Source of all values: a machine-learned model estimating the named method's output, not calculations or measurements. Some random noise has been added.

Within the ML-predicted HSE06 hybrid DFT approximation, the complex binding energy (neutral defects, positive if bound) for a Nb–Zn defect pair (Nb_Ge–Znᵢ) in Ge takes the value 1.6 eV.
At the ML-predicted r2SCAN meta-GGA level, the interfacial work of separation (both surfaces relaxed, impurity retained by the one that binds it more strongly) for Ag(111)/NiGe(111) (MnP type) with 2.5 atoms/nm² of S between film and substrate (remark: not checked against measurements) is 0.7 J m-2.
When a Ru–H defect pair (Ru<sub>i</sub>–H<sub>Se</sub>) in 2H-tungsten diselenide (P6<sub>3</sub>/mmc) is treated with ML-predicted HSE06 hybrid DFT, the binding energy (positive if they attract) (between neutral defects) is 2.4 eV.
The ML-predicted HSE06 hybrid DFT prediction for the E_b for neutral defects (isolated defects minus complex) of Ga on the Ti site neighboring Sc on the Ti site in tetragonal strontium titanate is 0.2 eV.
Next is the interface between Pb(001) and RuSi(110) (caesium chloride type) containing an amount of H equivalent to 1/3 ML (remark: this method has passed no lab check, and failed one on pairs that react), where ML-predicted r²SCAN+rVV10 puts the relaxed separation work at 1.2 J m-2.
Turning to TiN(001) on WC-terminated W₂C(110) (ζ-Fe2N type) with H impurities at 2.5e14 cm⁻² where the two meet (remark: this method has passed no lab check, and failed one on pairs that react), the ML-predicted r²SCAN+rVV10 work of adhesion (energy per area to part the interface into relaxed surfaces, leaving the impurity where the energy is lower) amounts to 2.40 J m-2.
For a complex of a Zn interstitial and a Bi substitutional on O in tetragonal tin monoxide, we find the ML-predicted HSE06 hybrid DFT E$_{b}$ (neutral defects, > 0 is attractive) to be 0.5 eV.
The binding energy (positive if they attract) (between neutral defects) obtained with ML-predicted HSE06 hybrid DFT for Ni on Sn's site next to S on O's site in rutile SnO2 (P42/mnm) is 1.12 eV.
When Ir(111) on PtCoO₂(112̄0) (delafossite type) with F at an areal density of 6.1 nm^-2 between them (remark: not checked against measurements) is treated with ML-predicted r2SCAN meta-GGA, the impurity-modified work of separation is 1.3 J m-2.
According to ML-predicted HSE06 hybrid DFT, the binding energy (positive if they attract) (between neutral defects) for a tungsten interstitial defect paired with a vanadium-on-silicon substitution in zinc blende SiGe (ordered arrangement of the alloy atoms) equals 1.6 eV.
For a single Cu interstitial at the interface of Si(110) with an overlayer of Sn (remark: an idealized interface), ML-predicted r2SCAN meta-GGA gives the segregation energy (negative when the best interface site is more stable than a site inside the semiconductor) as -1.2 eV.
We report the ML-predicted HSE06 hybrid DFT complex binding energy (positive means attraction) for neutral defects for a defect pair of silicon-site oxygen and silicon-site zinc in zincblende SiGe (ordered alloy) as 1.3 eV.
According to ML-predicted r²SCAN+rVV10, the relaxed separation energy per unit area for the interface between Pt(111) and IrO₂(110) (rutile type) containing O at 8.8 atoms per nm² (remark: this method has passed no lab check, and failed one on pairs that react) equals about 1.8 J m-2.
The segregation energy (dopant energy at the best interface site minus that inside the semiconductor) for a single Mn interstitial at the interface of Si(100) with an overlayer of VIr (relaxed from COD 2310206) (remark: an idealized interface), according to ML-predicted r2SCAN meta-GGA, is about -2.2 eV.
In the ML-predicted HSE06 hybrid DFT description of a bromine-on-silicon substitution neighboring a platinum-on-germanium substitution in zinc-blende Si0.5Ge0.5 (F-43m, ordered alloy), the binding energy (positive if they attract) (between neutral defects) is about 1.50 eV.
The ML-predicted r2SCAN meta-GGA prediction for the interface segregation energy (lowest-energy interface site minus semiconductor bulk site) of P on the Si sublattice at the interface of TaC on SiGe(100) (remark: an idealized interface) is -1.8 eV.
The segregation energy (energy change on moving the dopant from inside the semiconductor to its most stable interface site) obtained with ML-predicted r2SCAN meta-GGA for an interstitial Ni atom in the interfacial region of NiSi₂ (fluorite type)/Ge(110) (remark: an idealized interface) is about -1.5 eV.
We consider the Cr(110)/Zr-terminated Zr₂SnC(0001) (211 MAX type) stack with F at an areal density of 12.2 nm^-2 between the layers (remark: not checked against measurements), for which the ML-predicted r2SCAN meta-GGA relaxed separation work (lower of the values for leaving the impurity on the film or on the substrate) is 0.4 J m-2.
